Estimates, from a fitted model

ML-estimated band gap [electron-volts]:
CsTmHgSe3 = 2.46
Mg0.34Cd0.66Se = 2.54
Cu3Bi6S10Br [Pnma] = 0.75
Ag2SnCl6 = 3.36
Na2Zn4B4S11 = 3.30
SrCo3Se4 = 0.75
NiCl1.8Br0.2 = 3.22
SmInS3 = 1.65